Q: What does ML-HSE06 give for tetragonal NpCa21KCl7O46 (P4_1)?
A: The high-frequency dielectric constant ε_∞ is 3.11.

Q: What does ML-HSE06 give for monoclinic Ni2BaO4 (Pm)?
A: The high-frequency dielectric constant ε_∞ is 5.07.

Task: estimate the ML-HSE06 result for Ag2CdSiSe2Te2 (C2).
Answer: high-frequency dielectric constant ε_∞ 7.36

Task: estimate the ML-r²SCAN result for tetragonal PbHf2Se6 (P4_2/mnm).
Answer: high-frequency dielectric constant ε_∞ 11.5

Task: estimate the ML-HSE06 result for triclinic Ag2CuP4O12 (P-1).
Answer: high-frequency dielectric constant ε_∞ 2.74

Q: What does ML-r²SCAN give for tetragonal HgInS2 (I-42m)?
A: The ε_∞ (r2SCAN) is 7.45.

Q: What does ML-HSE06 give for orthorhombic Pt2PdFr6Se6 (Pbcn)?
A: The high-frequency dielectric constant ε_∞ is 4.90.

Q: What does ML-r²SCAN give for monoclinic Al2Be2O5 (P2_1)?
A: The ε_∞ (r2SCAN) is 2.89.